Estimated by a model fitted to DFT

formula & functional & remark & work of separation [J/m²] \\
\hline
TaGe2(0001)/YZn(111) interface & surrogate r2SCAN+rVV10 & - & 2.8 \\
CuAl2(101)/VB2(10-11) interface & surrogate r2SCAN+rVV10 & - & 2.6 \\
Nb4N5(001)/Ca3PN(100) interface & surrogate r2SCAN+rVV10 & this method failed a lab check: work of separation & 2 \\
Ti3Al(0001)/hexagonal Si3N4(10-10) interface & surrogate r2SCAN+rVV10 & this method failed a lab check: work of separation & 3.6 \\
TmAu(100)/Nb3Si(110) interface & surrogate r2SCAN+rVV10 & - & 3.6 \\
PaIr3(110)/Al(111) interface & surrogate r2SCAN+rVV10 & - & 4.7 \\
ZrSi(001)/Zr(10-11) interface & surrogate r2SCAN+rVV10 & - & 3.2 \\
ZrMo2(110)/Ir2P(100) interface & surrogate r2SCAN+rVV10 & - & 6.1 \\
Tl(10-10)/Mo(110) interface & surrogate r2SCAN+rVV10 & - & 2.2 \\
V3Si(100)/Li2ZrF6(10-10) interface & surrogate r2SCAN+rVV10 & this method failed a lab check: work of separation & 0.8 \\
I-42d CuAlS2(101) on P-4m2 InGaP2(112) [zincblende (110)] & surrogate r2SCAN+rVV10 & - & 1 \\
LaMg3(111)/TaAs2(10-1) interface & surrogate r2SCAN+rVV10 & - & 2.5 \\